# Predictions of a model fitted to DFT for materials that may not exist (not first-principles results)

Formula	Space group	Theory	Largest local moment [Bohr magnetons]
indium chromium sulfide In₃CrS₆	#58	ML-HSE	2.87
Mn₃Ru₁₂Ag intermetallic	#123	ML-r²SCAN	3.42